# Predictions of a model fitted to DFT (not first-principles results)

At the ML-r2SCAN level, Fe<sub>3</sub>InLa<sub>2</sub>Mg<sub>4</sub> [P-4m2] shows a ρ × λ (best axis) of 21.1 ×10⁻¹⁶ Ω m².
According to ML-r2SCAN, Fe<sub>2</sub>Lu<sub>2</sub>N<sub>6</sub>Nb<sub>2</sub>SSn<sub>2</sub>Sr<sub>3</sub> [I4/mmm] has a modulus of the electron spin polarization P(E<sub>F</sub>) of 1.0 %.
At the ML-r2SCAN level, HfScCr3Al [R3m] shows a cohesive energy per atom of 4.21 eV per atom.
At the ML-r2SCAN level, Er<sub>23</sub>Mg<sub>8</sub>Pt<sub>14</sub>Sm<sub>23</sub> [P1] shows a N(E<sub>F</sub>) of 0.92 per eV per atom.
At the ML-r2SCAN + SOC level, B<sub>2</sub>ILaO<sub>4</sub> [P-1] shows a r²SCAN bandgap including SOC of 3.30 eV.
At the ML-r2SCAN shifted to the HSE06 gap + SOC level, ClF<sub>6</sub>HI<sub>8</sub>Rb<sub>16</sub> [P-1] shows a refractive index along the c axis at 589 nm of 1.66.
According to ML-r2SCAN shifted to the HSE06 gap, Sr2CuCd2P3 [P63/mmc] has a long-wavelength refractive index of 3.07.
According to ML-r2SCAN+rVV10 with HSE06 band edges, V<sub>O</sub> in C<sub>2</sub>La<sub>2</sub>O<sub>8</sub>Pt [P2<sub>1</sub>/m] (remark: further charges may be stable) has a transition level ε(-/0) measured down from the CBM of 0.84 eV.
At the ML-r2SCAN level, Nb<sub>12</sub>SiTa<sub>2</sub>Ti<sub>12</sub> [Cmmm] shows a visible light transmittance of a 10 nm film of 25.6 %.
According to ML-r2SCAN, AgFeNi<sub>4</sub> [Pmmm] has a bulk modulus divided by modulus of rigidity of 2.49.
At the ML-r2SCAN+rVV10 level, Si3GeTeS3 [Pm] shows an average volume per atom of 24.0 A^3/atom.
According to ML-r2SCAN, Sr2AlH7 [C2/c] (at 300 K) has a κ<sub>lat</sub> of 3.8 W/mK.